Surrogate-model predictions

ML-predicted HSE06 predicts that Cu on Hf's site next to interstitial N in HfZrO4 (Pc) (an ordered alloy) has a binding energy associated with Cu_Hf(-2) + N_i(-1) → Cu_Hf–N_i(-3) of 0.49 eV. surrogate HSE06 gives substitutional Si on the B sublattice next to a Ni interstitial in hexagonal BN a binding energy of the neutral pair of 1.09 eV.